{"formula": "ZnMnSe₂", "sg": "R3m", "case": "interstitial Zn diffusion, ion charge: 2, path: the easiest", "xc": "ML-r2SCAN+rVV10 on a learned potential's paths", "migration energy barrier [eV]": 0.5}